A fitted model's guesses for possibly hypothetical materials (not simulated directly):

With ML-r2SCAN+U, we obtain for Rb2PbCoO4 (I-4) an electron band mass of 0.4 m0.

Calculations on amorphous PBSiOx (P:B:Si = 37:35:28) with ML-r2SCAN+rVV10 (remark: a learned potential made the glass) yield a density of 2.3 g cm⁻³.

Calculations on NiPdMgGe (F-43m) with ML-DFT-r2SCAN yield a shear modulus μ of 34 GPa.

With ML-r2SCAN with hybrid band edges, we obtain for the a-Hf0.6Ti0.4O2/SiGe interface (remark: a learned potential made the glass; this method failed a lab check) an electron tunneling barrier of 1.1 eV.

With ML-r2SCAN+rVV10 with HSE06 band edges, we obtain for a film of AlTi4N3(0001) (P63/mmc) on K2S3(100) (Cmc21), coincidence cell 2 (remark: this method failed a lab check) an electron Schottky barrier of 1.7 eV.

With ML-r2SCAN with HSE06 band edges, we obtain for the TaIr3/InGaP2(001) interface (remark: this method failed a lab check) an electron Schottky barrier of 0.7 eV.

Calculations on the (0001) surface of Zr2Re3Zn (R-3m) with ML-DFT-r2SCAN yield a specific surface energy of 2.3 J/m².

Calculations on InAs/GaAs0.4375Sb0.5625 on GaAs(001) with ML-HSE06 + spin-orbit coupling (remark: this method failed a lab check) yield a hole barrier from InAs into GaAs0.4375Sb0.5625 of -0.4 eV.

With ML-r2SCAN+rVV10, we obtain for amorphous ZrWHfTiOx (Zr:W:Hf:Ti = 47:26:19:8) (remark: a learned potential made the glass) a Young's modulus of elasticity of 96 GPa.

With ML-r2SCAN+rVV10, we obtain for dilute N_Ti in Ti (P63/mmc) a solution energy referenced to the solute's elemental chemical potential of 0.7 eV.

With ML-DFT-HSE06, we obtain for C11H13NO4 (P-1) an estimated energy gap of 3.6 eV.

With ML-r2SCAN with HSE06 band edges, we obtain for Vac_As in half-Heusler CoZrAs (remark: further charges may be stable) a trap level Et − Ev (0/-1) of 1.1 eV.

Calculations on a-Al2O3 with a RhZn overlayer with ML-DFT-r2SCAN (remark: a learned potential made the glass; this method failed a lab check) yield an effective work function of 4.1 eV.

Calculations on CaSe(100) (Fm-3m) covered by VH2(111) (Fm-3m) with ML-r2SCAN+rVV10 (remark: this method failed a lab check) yield a separation work of 0.6 J/m².

With ML-DFT-HSE06, we obtain for CdTlCsBr4 (P21/m) an estimated energy gap of 4.3 eV.

With ML-r2SCAN+rVV10 with HSE06 band edges, we obtain for P4/mmm NbIr(101) on R-3c ZnCO3(10-14) (remark: this method failed a lab check) an electron Schottky barrier of 2.3 eV.

With ML-DFT-HSE06, we obtain for the (100) surface of Sc6SnO11 (P21/c) (from the bulk band edges) a valence band maximum below the vacuum level of 7.0 eV.

With ML-DFT-HSE06, we obtain for TbSO5H (P1) (remark: 4f levels left out) an estimated energy gap of 7.6 eV.

With ML-DFT-r2SCAN, we obtain for P2H8Cd4ClF9 (P21/m) an estimated energy gap of 3.7 eV.

With ML-r2SCAN+rVV10, we obtain for Au(100) (Fm-3m) covered by BaTiO3(11-20) (R3m), coincidence cell 4 (remark: this method failed a lab check) a separation work of 0.9 J/m².

Calculations on a (010) slab of Nb3Sc2Ge4 (Pnma) with ML-DFT (LDA) yield a specific surface energy of 1.9 J/m².

With ML-r2SCAN and r2SCAN+rVV10, we obtain for Cr3Cs2P2O11F8 (C2/c) an optical dielectric constant of 2.7.

Calculations on Ca5VIrAuO11 (Pca21) (at 300 K) with ML-DFT-r2SCAN yield a lattice thermal conductivity κl in the absence of isotopic disorder of 2.1 W/mK.

With ML-r2SCAN+rVV10 with HSE06 band edges, we obtain for Be(0001) on SiO2(0001) (quartz structure) an electron Schottky barrier of 3.4 eV.

Calculations on amorphous Ge–Si–Se (8 at.% Ge, 21 at.% Si and 71 at.% Se) with ML-r2SCAN+D3 (remark: a learned potential made the glass) yield an estimated electronic gap not counting tail states of 2.0 eV.

With ML-r2SCAN+rVV10 with HSE06 band edges, we obtain for Rh_Cd in Mg4CdTe4S (Imm2) (remark: further charges may be stable) a trap level Et − Ev (0/-1) of 1.8 eV.

Calculations on Al3WTiHf2 (P6mm) with ML-DFT-r2SCAN yield a ΔHf of -0.4 eV atom⁻¹.

Calculations on Cr4CoLiSe8 (F-43m) with ML-DFT-r2SCAN (remark: without LO-TO splitting) yield a maximum zone-center phonon frequency (no LO-TO splitting) of 311 cm⁻¹.

Calculations on the interface of KNb0.5Sb0.5O3 with LaYO3 on BaSnO3(001) with an ML model of a dielectric-dependent hybrid + spin-orbit coupling (remark: this method failed a lab check) yield an electron barrier from KNb0.5Sb0.5O3 into LaYO3 of 2.9 eV.

With ML-RPBE, we obtain for a (112) slab of GaTl2Mg5 (I4/mcm) an energy of carbon adsorption with the revised Perdew–Burke–Ernzerhof (RPBE) functional of 3.3 eV.

Calculations on a pair of Nb_Ga and Ga_Nb antisite defects in NbGaO4 (P3121) (charge: 0) with ML-DFT-r2SCAN yield a site-exchange energy for two neighboring atoms of 2.4 eV.

Calculations on an amorphous SiO2/HfO2 gate stack with 75% W–25% Sm oxide dipole layer with ML-DFT-r2SCAN (remark: a learned potential made the glass; this method failed a lab check; the HfO2 is largely crystalline) yield a threshold-voltage change (ΔVTH) of -0.26 V.